Estimates for ideal, clean interfaces

According to ML-estimated r²SCAN+rVV10, L10 NbIr(110) grown on fcc Ag(110) has a W_sep of 2.81 J m-2. At the ML-estimated r²SCAN+rVV10 level, fcc Co(111) grown on hexagonal CdS(0001)B (remark: this method failed a lab check: work of separation) shows a W_sep of 2.17 J m-2. At the ML-estimated r²SCAN+rVV10 level, P42/mnm IrO2(100) on P63mc BeO(11-20) (remark: this method failed a lab check: work of separation) shows a W_sep of 0.38 J m-2. According to ML-estimated r²SCAN+rVV10, rutile RuO2(110) grown on tetragonal Nb3B2(100) has a W_sep of 5.01 J m-2. According to ML-estimated r²SCAN+rVV10, ZrSi2-type HfGe2(010) grown on C49 ZrSi2(001) has a W_sep of 2.61 J m-2. At the ML-estimated r²SCAN+rVV10 level, ε-ZnO2H2(101) grown on tetragonal Cs2HgO2(001) shows a W_sep of 0.46 J m-2. According to ML-estimated r²SCAN+rVV10, bcc Mo(100) grown on cubic FeCo(110) has a W_sep of 4.62 J m-2. At the ML-estimated r²SCAN+rVV10 level, tetragonal Pt3Ge(101) grown on tetragonal MoO2(101) shows a W_sep of 2.11 J m-2. At the ML-estimated r²SCAN+rVV10 level, the Ca(001)/AlN(11−20) (wurtzite structure) interface (remark: this method failed its lab check) shows a W_sep of 1.67 J m-2. At the ML-estimated r²SCAN+rVV10 level, cubic LaRu2(111) grown on rhombohedral B13C2(01-15) shows a W_sep of 3.21 J m-2. At the ML-estimated r²SCAN+rVV10 level, orthorhombic YSi(010) grown on tetragonal Tb2O2Te(101) (remark: this method failed a lab check: work of separation) shows a W_sep of 1.52 J m-2. According to ML-estimated r²SCAN+rVV10, I4/mcm Zr2Si(101) on P-3m1 PtSe2(0001) has a W_sep of 1.93 J m-2. According to ML-estimated r²SCAN+rVV10, cubic CoO(100) grown on cubic GeTe(100) has a W_sep of 0.74 J m-2. According to ML-estimated r²SCAN+rVV10, tetragonal CoPt(101) grown on hexagonal MoTe2(0001) (remark: this method failed a lab check: work of separation) has a W_sep of 1.16 J m-2. At the ML-estimated r²SCAN+rVV10 level, hexagonal LaGa2(0001) grown on cubic YSb(100) shows a W_sep of 1.41 J m-2. At the ML-estimated r²SCAN+rVV10 level, Pm-3m SrTl(110) on I-4 BAsO4(100) (remark: this method failed a lab check: work of separation) shows a W_sep of 1.01 J m-2. At the ML-estimated r²SCAN+rVV10 level, Pm-3m TbZn(110) on R3m CsGeI3(11-20) (remark: this method failed a lab check: work of separation) shows a W_sep of 1.44 J m-2. According to ML-estimated r²SCAN+rVV10, α-Ti3SiC2(0001) grown on orthorhombic K2PtS2(011) (remark: this method failed a lab check: work of separation) has a W_sep of 2.23 J m-2. At the ML-estimated r²SCAN+rVV10 level, monoclinic Pd7Se2(001) grown on cubic ScPd3(110) shows a W_sep of 2.95 J m-2. According to ML-estimated r²SCAN+rVV10, TaN(11-20) (P-62m) grown on cubic SrSe(100) (remark: this method failed a lab check: work of separation) has a W_sep of 0.77 J m-2. At the ML-estimated r²SCAN+rVV10 level, R-3m Sr3V2O8(01-12) on Pnna SnWO4(010) shows a W_sep of 0.54 J m-2. According to ML-estimated r²SCAN+rVV10, fcc Cu(111) grown on CsCl-type NdHg(100) has a W_sep of 2.47 J m-2. At the ML-estimated r²SCAN+rVV10 level, Al(111) on PtSi(011) (MnP structure) (remark: this method has passed no lab check, and failed one on pairs that react) shows a W_sep of 2.13 J m-2. According to ML-estimated r²SCAN+rVV10, Cmcm HfGe2(001) on P-6m2 TaN(10-10) has a W_sep of 1.67 J m-2.